A fitted model's guesses for known or invented materials (not simulated directly)

formula, space group, system, functional, remark, result
SrAuSn2, "Cmcm, no. 63", -, ML-r²SCAN, -, ΔH_f -0.59 eV per atom
amorphous Al57Si30La13 oxynitride with 12% N, -, -, an ML model of a learned potential, -, density ρ 3.37 g cm⁻³
MgBr2(0001) on an AcH2(110) substrate, -, -, ML-r2SCAN+rVV10, this method failed a lab check, work of separation (WoS) 0.37 J m-2
NiAl(110) on BaSO4(001) (baryte structure), -, -, ML-r2SCAN+rVV10, this method failed a lab check, interfacial cleavage energy 0.45 J m-2
"amorphous SnO2–GeO2–ZrO2 (75 mol% SnO2, 18 mol% GeO2, 7 mol% ZrO2)", -, -, ML-r2SCAN+rVV10, a learned potential made the glass, Young's modulus 117 GPa
amorphous SiO2/HfO2 stack with an oxide layer whose cations are 75% vanadium and 25% tin, -, -, ML-r²SCAN, a learned potential made the glass; this method failed a lab check; the HfO2 is largely crystalline, shift in threshold voltage -0.178 V
LuCr7, Fm-3m, "neutral Lu vacancy, Lu-rich", ML-r²SCAN, -, formation enthalpy 2.10 eV
NaSr4BiTe3, "Pmmn, no. 59", "neutral point defect V(Te), Te-rich", ML-r2SCAN+rVV10, -, formation enthalpy 4.60 eV
"crystalline MoAgC2 gate electrode on amorphous ZrO2, with 4.5 O/nm² at the interface", -, -, ML-r²SCAN, a learned potential made the glass, unrelaxed W_sep 2.88 J m-2
"InGaN (In content 6.25%)/MgZnO (Mg content 18.75%), coherently strained to (0001)-oriented ZnO", -, -, ML-HSE06+SOC, this method failed a lab check, ΔE_c (second layer relative to the first layer) 0.08 eV
Sr7Li3, "P6_3mc, no. 186", "neutral point defect V(Sr), Sr-rich", ML-r²SCAN, -, formation enthalpy 0.83 eV
MgWO4, P2/c, "Mg migration by the vacancy mechanism, charge: 2, path: the easiest", ML-r2SCAN on a learned potential's paths, -, migration barrier 1.67 eV
Sc2IrPt, "Pmmm, no. 47", -, ML-r²SCAN, -, bulk elastic modulus 162 GPa
CuNbO3 (100) surface, "P2_1/c, no. 14", from the bulk band edges, ML-r²SCAN, -, valence band maximum below the vacuum level 5.19 eV
In5BiSe, "P2_1/c, no. 14", -, ML-r²SCAN, -, room-temperature resistivity 62 micro-ohm cm
SmMoNiAs2, I-4m2, (103) surface, ML-PBEsol, -, surface energy σ 0.99 J m-2
MnPd2Zn (112) surface, "Fm-3m, no. 225", -, ML-r²SCAN, -, surface energy σ 1.55 J m-2
"amorphous Nb2O5–Al2O3 (87 mol% Nb2O5, 13 mol% Al2O3)", -, -, ML-r2SCAN+rVV10, a learned potential made the glass, energy of formation from the elements -2.87 eV per atom
KH15C16N4Cl2O10, "P-1, no. 2", -, ML-r2SCAN+rVV10, -, m_h* 11.9 m0
Na2PdSe2, Cmc21, "neutral Se vacancy, Se-rich", ML-r²SCAN, -, formation enthalpy 2.38 eV
ordered Cd1.5Hg1.5Bi2, "P-3m1, no. 164", "paired Bi-on-Hg and Hg-on-Bi antisites, charge: 0", ML-r2SCAN+rVV10, -, formation energy of a pair of neighbouring anti-site defects 0.20 eV
Cr2GeS4, "Fd-3m, no. 227", -, ML-r²SCAN, -, bulk elastic modulus 77 GPa
"amorphous Ga2O3–Al2O3–In2O3 (58 mol% Ga2O3, 25 mol% Al2O3, 17 mol% In2O3)", -, -, ML-r2SCAN+rVV10, a learned potential made the glass, density ρ 5.07 g cm⁻³
LuMg2, "Fd-3m, no. 227", -, ML-r2SCAN+rVV10, -, predicted energy gap 0.00 eV